Estimates from a network trained on simulations for materials that may not exist

melt-quenched amorphous LaHfAlON (26.1 at.% La, 10 at.% Hf, 7.4 at.% Al, 29.4 at.% O and 27.2 at.% N) by ML-r²SCAN+rVV10 (remark: a learned potential made the glass) => dens. 6.61 g cm⁻³
amorphous ZrO$_{2}$-HfO$_{2}$ (molar ratio 88:12) by ML-r²SCAN+rVV10 (remark: a learned potential made the glass) => dens. 6.02 g cm⁻³
amorphous Ta$_{26}$Te$_{46}$Se$_{20}$S$_{8}$ (at.%) by ML-r²SCAN+rVV10 (remark: a learned potential made the glass) => dens. 6.68 g cm⁻³
amorphous Y$_{11}$Te$_{13}$Se$_{76}$ (at.%) by ML-r²SCAN+rVV10 (remark: a learned potential made the glass) => dens. 4.69 g cm⁻³
amorphous Y$_{2}$O$_{3}$–SiO$_{2}$ (63.9 mol% Y$_{2}$O$_{3}$, 36.1 mol% SiO$_{2}$) by ML-r²SCAN+rVV10 (remark: a learned potential made the glass) => dens. 4.69 g cm⁻³
amorphous Si$_{0.55}$Ba$_{0.37}$La$_{0.08}$O$_{0.64}$N$_{0.64}$ by ML-r²SCAN+rVV10 (remark: a learned potential made the glass) => dens. 4.42 g cm⁻³
amorphous Nb$_{43}$Ge$_{57}$ (at.%) by ML-r²SCAN+rVV10 (remark: a learned potential made the glass) => dens. 7.32 g cm⁻³
amorphous HfO$_{2}$–SrO–Sc$_{2}$O$_{3}$ (59.5 mol% HfO$_{2}$, 37.9 mol% SrO, 2.6 mol% Sc$_{2}$O$_{3}$) by ML-r²SCAN+rVV10 (remark: a learned potential made the glass) => dens. 7.18 g cm⁻³
amorphous In$_{13}$Sb$_{27}$Te$_{60}$ (at.%) by ML-r²SCAN+rVV10 (remark: a learned potential made the glass) => dens. 5.83 g cm⁻³
amorphous TeO$_{2}$–Y$_{2}$O$_{3}$ (83 mol% TeO$_{2}$, 17 mol% Y$_{2}$O$_{3}$) by ML-r²SCAN+rVV10 (remark: a learned potential made the glass) => dens. 5.35 g cm⁻³
amorphous Ge$_{24}$As$_{26}$Se$_{50}$ (at.%) by ML-r²SCAN+rVV10 (remark: a learned potential made the glass) => dens. 4.42 g cm⁻³
amorphous Hf$_{23}$Mg$_{18}$Nb$_{7}$Se$_{52}$ (at.%) by ML-r²SCAN+rVV10 (remark: a learned potential made the glass) => dens. 6.79 g cm⁻³
amorphous Hf35La34Si31 oxynitride with 6% N by ML-r²SCAN+rVV10 (remark: a learned potential made the glass) => dens. 6.29 g cm⁻³
amorphous Ga$_{47}$Se$_{53}$ (at.%) by ML-r²SCAN+rVV10 (remark: a learned potential made the glass) => dens. 4.87 g cm⁻³
amorphous Hf52Sb19Te29 by ML-r²SCAN+rVV10 (remark: a learned potential made the glass) => dens. 10.01 g cm⁻³
amorphous Ge$_{65}$Se$_{35}$ (at.%) by ML-r²SCAN+rVV10 (remark: a learned potential made the glass) => dens. 4.92 g cm⁻³
amorphous Pt$_{67}$B$_{17}$P$_{16}$ (at.%) by ML-DFT-r2SCAN (remark: a learned potential made the glass) => dens. 13.87 g cm⁻³
amorphous Co$_{80}$Ta$_{9}$La$_{4}$Te$_{7}$ (at.%) by ML-DFT-r2SCAN (remark: a learned potential made the glass) => dens. 9.57 g cm⁻³
amorphous Ta$_{2}$O$_{5}$–TiO$_{2}$–ZrO$_{2}$ (51.5 mol% Ta$_{2}$O$_{5}$, 40.9 mol% TiO$_{2}$, 7.6 mol% ZrO$_{2}$) by ML-r²SCAN+rVV10 (remark: a learned potential made the glass) => dens. 6.70 g cm⁻³
amorphous GeO$_{2}$–TiO$_{2}$ (74 mol% GeO$_{2}$, 26 mol% TiO$_{2}$) by ML-r²SCAN+rVV10 (remark: a learned potential made the glass) => dens. 3.66 g cm⁻³
amorphous As$_{20}$B$_{15}$Te$_{60}$S$_{5}$ (at.%) by ML-r²SCAN+rVV10 (remark: a learned potential made the glass) => dens. 5.01 g cm⁻³
amorphous Si82Ti18 oxynitride with 50% N by ML-r²SCAN+rVV10 (remark: a learned potential made the glass) => dens. 2.94 g cm⁻³
amorphous Te71Al17Hf12 oxide by ML-r²SCAN+rVV10 (remark: a learned potential made the glass) => dens. 5.57 g cm⁻³
amorphous Si$_{0.61}$B$_{0.39}$O$_{0.98}$N$_{0.55}$ by ML-r²SCAN+rVV10 (remark: a learned potential made the glass) => dens. 2.29 g cm⁻³
amorphous SiO$_{2}$–SrO–HfO$_{2}$ (67 mol% SiO$_{2}$, 26 mol% SrO, 7 mol% HfO$_{2}$) by ML-r²SCAN+rVV10 (remark: a learned potential made the glass) => dens. 3.41 g cm⁻³
amorphous Al$_{2}$O$_{3}$–Na$_{2}$O (80 mol% Al$_{2}$O$_{3}$, 20 mol% Na$_{2}$O) by ML-r²SCAN+rVV10 (remark: a learned potential made the glass) => dens. 2.85 g cm⁻³
amorphous GeO$_{2}$–Li$_{2}$O (89.5 mol% GeO$_{2}$, 10.5 mol% Li$_{2}$O) by ML-r²SCAN+rVV10 (remark: a learned potential made the glass) => dens. 3.86 g cm⁻³
amorphous Si51Al29Li20 oxide by ML-r²SCAN+rVV10 (remark: a learned potential made the glass) => dens. 2.43 g cm⁻³
amorphous La52Si48 oxynitride with 15% N by ML-r²SCAN+rVV10 (remark: a learned potential made the glass) => dens. 4.88 g cm⁻³
amorphous Al$_{2}$O$_{3}$–HfO$_{2}$–SiO$_{2}$ (48.1 mol% Al$_{2}$O$_{3}$, 26.7 mol% HfO$_{2}$, 25.2 mol% SiO$_{2}$) by ML-r²SCAN+rVV10 (remark: a learned potential made the glass) => dens. 4.40 g cm⁻³
amorphous As14Se79Te7 by ML-r²SCAN+rVV10 (remark: a learned potential made the glass) => dens. 4.41 g cm⁻³
amorphous HfO$_{2}$–GeO$_{2}$ (79 mol% HfO$_{2}$, 21 mol% GeO$_{2}$) by ML-r²SCAN+rVV10 (remark: a learned potential made the glass) => dens. 8.38 g cm⁻³